Approximate values from a learned model for materials that may not exist (not first-principles results):

At the ML-r²SCAN level, tetragonal KCu2GaS4 in I-42m shows a hydrostatic bulk modulus of 47 GPa.